Estimates for ideal, clean interfaces

{"formula": "tetragonal HfO2(100)/MgBe2N2(0001) stack", "xc": "ML-r2SCAN+rVV10", "interfacial work of separation [J/m^2]": 1.74}
{"formula": "IrSi(101)/Ba2Nb5O9(001) stack", "xc": "ML-r2SCAN+rVV10", "interfacial work of separation [J/m^2]": 1.73}
{"formula": "Cmc21 BaMgF4(010) on Fd-3m Ge(110)", "xc": "ML-r2SCAN+rVV10", "interfacial work of separation [J/m^2]": 0.42}
{"formula": "SnS2(0001)/Cu2ZnSiS4(010) stack", "xc": "ML-r2SCAN+rVV10", "interfacial work of separation [J/m^2]": 0.36}